Task: estimate the ML-r²SCAN+rVV10 shifted to the HSE06 gap result for Bi9Al2SbSe18 (R3m, no. 160).
Answer: direct optical absorption coefficient α at λ = 589 nm 12.8 per μm